Values estimated by a neural network:

Within ML-r2SCAN meta-GGA, the NiP–InAs(001) interface is found to have an areal energy density of the interface of 1.12 J m⁻².

glassy SiNbOxNy (Si:Nb = 85:15, O:N = 59:41) was studied in ML-r2SCAN+rVV10 (remark: a learned potential made the glass), where its elastic modulus (E) equals 132 GPa.

Within ML-r2SCAN+rVV10, the (001) surface of Sr2Ga2Te5 in P21/c is found to have a surface energy per unit area of 0.42 J m⁻².

the interface of In0.75Ga0.25As with Al0.9375Ga0.0625Sb grown on InP(001) was studied in ML-HSE06 with spin–orbit coupling (remark: this method failed a lab check), where its valence band lineup (first layer measured from the second layer) equals -0.42 eV.

Within ML-r2SCAN meta-GGA, rhombohedral Ba2Mn3Ir (02-21) in R-3m, No. 166 is found to have a surface energy per unit area of 0.58 J m⁻².

Al alloyed with F (T = 900 K) was studied in ML-r2SCAN meta-GGA, where its GB segregation free energy equals -0.72 eV.

Within ML-r2SCAN meta-GGA, ErTiZn2AsS4O12 in P4/nmm is found to have an optical permittivity ε_opt of 3.88.

Within ML-r2SCAN meta-GGA, hexagonal EuMnGe5SeO7 in P63mc, No. 186 is found to have an effective mass of a hole (m*h) of 8.2 m0.

orthorhombic NbAuMgGa in Pmmm, No. 47 was studied in ML-r2SCAN meta-GGA, where its plasma frequency equals 4.66 eV.

The point defect Mn_Ag in tetragonal Ag3SbGa2Se6 in I-4, No. 82 was studied in an ML model of the study of a defect (r2SCAN+rVV10, against HSE06's band edges) (remark: further charges may be stable), where its mid-gap defect formation energy in the most favourable chemical-potential limit equals 0.36 eV.

MgBr2(0001) (P-3m1) contacted by Al(110) (Fm-3m) was studied in ML-r2SCAN+rVV10 with HSE06 band edges (remark: this method failed a lab check), where its electron injection barrier equals 1.40 eV.

Within ML-r2SCAN with HSE06 band edges, the point defect Se_i in cubic MgSe in F-43m, No. 216 (remark: further charges may be stable) is found to have an E(1+/0) - E_VBM of 0.71 eV.

The point defect H_i in monoclinic Bi2Te3 in C2/m, No. 12 was studied in an ML model of the study of a defect (r2SCAN+rVV10, against HSE06's band edges) (remark: further charges may be stable), where its mid-gap defect formation energy in the most favourable chemical-potential limit equals 1.14 eV.

Within ML-r2SCAN+U and HSE06, trigonal CrPaZrO6 in P-31c, No. 163 is found to have an optical permittivity ε_opt of 4.71.

Within ML-r2SCAN+rVV10 with HSE06 band edges, InGaAs2(100) (P-4m2) [zincblende (110)] on a MgMoN2(10-12) (P63/mmc) substrate is found to have a valence band lineup (film measured from the substrate) of -0.47 eV.

monoclinic Sr3Pt2O6 in C2/c, No. 15 was studied in ML-r2SCAN+U, where its effective mass of a hole (m*h) equals 4.0 m0.

amorphous C49Si43B8 at 2.400 g/cm³ was studied in ML-r2SCAN+rVV10 (remark: a learned potential made the glass), where its ΔE_form equals 0.30 eV/atom.

The (111) surface of ZnMnCl4 in P2/m was studied in ML-r2SCAN+U+rVV10, where its ionization potential (IP) equals 7.17 eV.

tetragonal Ca2Cu2In in P4/mbm, No. 127 was studied in ML-r2SCAN meta-GGA, where its bulk resistivity at room temperature equals 20.1 micro-ohm cm.

Within ML-HSE06 with spin–orbit coupling, In0.5Ga0.5As0.9375P0.0625/In0.375Al0.625As on Al0.5Ga0.5As0.25Sb0.75(001) (remark: this method failed a lab check) is found to have a valence band lineup (first layer measured from the second layer) of 0.26 eV.

Sb(0001) on CoO-ended PtCoO2(01−11) (delafossite structure) was studied in ML-r2SCAN+rVV10 (remark: this method failed a lab check), where its W_sep equals 1.25 J m⁻².

Within ML-r2SCAN+rVV10, Mo-terminated MoC(0001) covered by Sr(111) (remark: this method failed a lab check) is found to have a W_sep of 1.89 J m⁻².

LaPtAg2 in Cmcm was studied in ML-r2SCAN meta-GGA, where its plasma frequency equals 3.81 eV.

amorphous Sb67Al33 oxynitride with 13% N was studied in an ML model of a learned potential, where its density (d) equals 4.55 g/cm³.